- Nb3Ir2PtAl2Sb (space group I-4m2, tetragonal): ML-r2SCAN predicted energy gap 0.38 eV
- Pr2Lu3Ge5 (space group Ibam, orthorhombic): ML-r2SCAN (remark: 4f levels left out) predicted energy gap 0.00 eV
- amorphous Sb32Se33Te35: ML-r2SCAN+rVV10 (remark: a learned potential made the glass) mass per unit volume 5.54 g cm⁻³
- AlSbO4·H2O (space group P-1), at 300 K: ML-r2SCAN isotope-pure lattice thermal conductivity (LTC) 11.7 W m-1 K-1
- monoclinic scandium tantalate (010) on a B1 magnesium oxide (100) substrate: ML-r2SCAN+rVV10 (remark: this method failed a lab check) interface separation energy 1.31 J/m^2
- a-Ta0.52Ga0.28Hf0.2O2.12: ML-r2SCAN (remark: a learned potential made the glass) ε(0) 15.6
- ZnCu2Se2 (space group Pnma, orthorhombic), N(Se) defect, at the chemical potential limit most favorable to the defect: ML-r2SCAN with HSE06 band edges (remark: further charges may be stable) defect formation energy at mid-gap 2.63 eV
- ZnIn2F4 (space group I4/mmm, tetragonal): ML-r2SCAN conduction-band effective mass 0.44 m_0
- GeSi7C8 (space group R3m): ML-r2SCAN optical dielectric constant calculated with r2SCAN 6.72
- Mg3MoO6 (space group R-3, rhombohedral), temperature: 300: ML-r2SCAN mean κ_lat at 300 K with no phonon–isotope scattering (r2SCAN phonon BTE) 3.11 W m-1 K-1
- Cr2Ag2PdRh3 (space group I4mm): ML-r2SCAN rigidity modulus 67 GPa
- C6H10N6O4 (space group P-1, triclinic): ML-r2SCAN+rVV10 conduction-band effective mass 4.4 m_0
- face-centered cubic platinum(110)/indium monoselenide (0001) [P63/mmc]: ML-r2SCAN+rVV10 with HSE06 band edges (remark: this method failed a lab check) electron injection barrier 0.16 eV
- a-Sn0.46La0.43In0.11O1.73: ML-r2SCAN+rVV10 (remark: a learned potential made the glass) mass per unit volume 6.41 g cm⁻³
- Bi2TeSe6(100) surface (space group C2/m, monoclinic): ML-r2SCAN surface formation energy 0.09 J/m^2
- LaAlTeO6 (space group P-6c2, hexagonal): ML-r2SCANh (remark: without LO-TO splitting) highest optical phonon frequency at Γ 770 cm⁻¹